Learned estimates of DFT results (not calculations)

[ML-r2SCAN+rVV10] monoclinic K3 Rb1 Se24 Ta4 W8 in C2, for T = 300 K: isotopically pure lattice thermal conductivity = 2.03 W/(m K)